Machine-learning estimates, not calculations

formula & theory & remark & work of separation W_sep [J/m2] \\
\hline
Cmcm ScSi(001) on Fm-3m RbBr(100) & surrogate r2SCAN+rVV10 & this method failed a lab check: work of separation & 0.49 \\
orthorhombic BaSiO3(001) on an InSe(0001) [P63/mmc] substrate & surrogate r2SCAN+rVV10 & - & 0.29 \\
hexagonal Ru(0001) on a hexagonal Zr5Al3C(0001) substrate & surrogate r2SCAN+rVV10 & - & 4.68 \\
cubic YPd3(111) on a hexagonal Pt2Ge(11-21) substrate & surrogate r2SCAN+rVV10 & - & 3.12 \\